Learned estimates of DFT results for materials that may not exist (not calculations):

* Ga0.875In0.125Sb/In0.375Ga0.625As0.3125Sb0.6875 interface, strained to InAs (110): ML-HSE06+SOC predicted band gap Eg of In0.125Ga0.875Sb 0.48 eV
* In0.375Ga0.625As0.5625Sb0.4375/GaSb0.5As0.5 interface, strained to Al0.875Ga0.125Sb (001): ML-HSE06+SOC predicted band gap Eg of In0.375Ga0.625As0.5625Sb0.4375 0.19 eV
* In0.3125Ga0.6875As0.0625Sb0.9375/AlSb interface, strained to InAs (001): ML-HSE06+SOC predicted band gap Eg of In0.3125Ga0.6875As0.0625Sb0.9375 0.34 eV
* AlSb0.6875As0.3125/Ga0.3125Al0.6875Sb interface, strained to InAs (001): ML-HSE06+SOC predicted band gap Eg of AlAs0.3125Sb0.6875 1.4 eV
* Ge0.96875Si0.03125/Ge0.34375Si0.65625 interface, strained to Si0.4375Ge0.5625 (001): ML-HSE06+SOC predicted band gap Eg of Si0.03125Ge0.96875 0.7 eV
* In0.1875Ga0.8125As0.25Sb0.75/GaSb0.125As0.875 interface, strained to GaAs (001): ML-HSE06+SOC predicted band gap Eg of In0.1875Ga0.8125As0.25Sb0.75 0.42 eV
* In0.875Ga0.125As/In0.6875Al0.3125As0.125P0.875 on InAs0.375P0.625(001): ML-HSE06+SOC predicted band gap Eg of In0.875Ga0.125As 0.36 eV
* AlP0.25As0.75/Ga0.8125Al0.1875P interface, strained to GaAs (001): ML-HSE06+SOC predicted band gap Eg of AlAs0.75P0.25 1.9 eV
* In0.5625Al0.4375As0.75Sb0.25/In0.25Ga0.75As0.75Sb0.25 interface, strained to Al0.0625Ga0.9375Sb (001): ML-HSE06+SOC predicted band gap Eg of In0.5625Al0.4375As0.75Sb0.25 0.8 eV
* AlP0.4375As0.5625/Ga0.625Al0.375As interface, strained to GaP (001): ML-HSE06+SOC predicted band gap Eg of AlAs0.5625P0.4375 1.8 eV
* In0.5Al0.0625Ga0.4375As0.8125Sb0.1875/In0.375Al0.625As0.875Sb0.125 interface, strained to InP (001): ML-HSE06+SOC predicted band gap Eg of In0.5Al0.0625Ga0.4375As0.8125Sb0.1875 0.54 eV
* Al0.625Ga0.375As0.125Sb0.875/AlP0.125Sb0.875 on InAs(001): ML-HSE06+SOC predicted band gap Eg of Al0.625Ga0.375As0.125Sb0.875 1.3 eV